Machine-learning estimates, not calculations

compound  functional  work of interfacial separation [J/m²]
TiB(001) (Pnma) on an YCu5(0001) (P6/mmm) substrate  estimated r²SCAN+rVV10  3.65